Output of a DFT surrogate for materials that may not exist (not first-principles results).

C26H48Cl2Sb2Pd in #1 by ML-r²SCAN+rVV10 -> me* 9 m0
K2ZnSbH in P21/m by ML-r2SCAN -> me* 0.7 m0